Crystal  Space group  Functional  Bulk modulus K [GPa]
BeSrCa2O4  P21/c, No. 14  ML-r2SCAN+rVV10  111
Pt2NiNb  Pmmn, No. 59  ML-r2SCAN meta-GGA  258
PaLaPbO2  I4mm, No. 107  ML-r2SCAN meta-GGA  88
Cr2NdP2  I4/mmm, No. 139  ML-r2SCAN meta-GGA  87